Estimated by a model fitted to DFT

baddeleyite-type HfO2, I-on-O substitution immediately neighbouring Sc substituting for Hf / ML-HSE06 / binding energy in the neutral charge state: 5.47 eV